ML estimates:

With an ML model of a calculation of effective masses (r²SCAN on HSE06's structure, without spin-orbit coupling), we obtain for Na3Ga3Si5P8S4 in No. 82 a mean hole mass of 1.38 mₑ.
Calculations on InSb3O9 in No. 15 with ML-DD-r²SCANH with spin-orbit coupling yield a predicted band gap of 3.85 eV.
Calculations on TaP metallic glass (atomic ratio Ta:P = 85:15) with ML-r²SCAN+rVV10 (remark: a learned potential made the glass) yield a density of 15.07 g/cm³.
Calculations on AgMg2GaSe4 in No. 121 (at 300 kelvin) with ML-r²SCAN+rVV10 yield an isotopically pure lattice thermal conductivity of 2.36 W/(m K).
With ML-r2SCAN, we obtain for the (001) surface of Au2Mg3Hg2 in I4mm a surface energy of 0.59 J/m2.
With ML-r2SCAN, we obtain for Ni8Rh2Sc in C2/m a plasma frequency of 3.73 eV.
With ML-r²SCAN+rVV10, we obtain for the NaTaO3 (001)/Mo (110) interface (remark: this method failed a lab check) a work of separation of 1.87 J/m².
With ML-r²SCAN+rVV10, we obtain for a-Si23.2B7.6Te3.8O65.4 (remark: a learned potential made the glass) a density of 2.57 g/cm³.